Within ML-r2SCAN+rVV10, non-crystalline Hf<sub>0.48</sub>Zr<sub>0.38</sub>Al<sub>0.14</sub>O<sub>1.93</sub> (remark: a learned potential made the glass) is found to have a formation energy of -3.64 eV/atom.